Neural-network predictions for materials that may not exist (not first-principles results).

ML-DFT-r2SCAN run on Zn₂YCeAs₂O₂ (space group No. 99), neutral vacancy on the zinc sublattice (V_Zn), Zn-rich finished: defect formation energy = 0.13 eV
ML-r2SCAN+U+rVV10 run on V₂IrAlO₈ (space group No. 12) finished: B0 = 123 GPa
ML-DFT-r2SCAN run on RhGe on top of Si(110), with Ge segregation finished: interfacial energy γ = 0.36 J/m²
ML-r2SCAN+U run on WZrO₄ (space group No. 160), at 300 K finished: lattice contribution to thermal conductivity in the isotopically pure limit = 17.1 W m-1 K-1
an ML model of a dielectric-dependent hybrid with spin–orbit coupling run on La₀.₅Y₀.₅ScO₃/BiInO₃ heterojunction on a (001) NdScO₃ substrate (remark: this method failed a lab check) finished: valence band offset (La₀.₅Y₀.₅ScO₃ relative to BiInO₃) = -0.91 eV
ML-DFT-r2SCAN run on Pd₄Sn₃CuAl₃Zr₄Mg (space group No. 47) finished: bare plasma frequency ωpl = 3.18 eV
ML-r2SCAN with HSE06 band edges run on VNi₂ on top of AlP(001) (remark: this method failed a lab check) finished: electron Schottky barrier = 0.76 eV
ML-DD-RSH-CAM run on VCu₃S₄ (space group No. 215), molybdenum replacing vanadium (Mo_V) (remark: further charges may be stable) finished: trap level Et − Ev (0/+) = 1.26 eV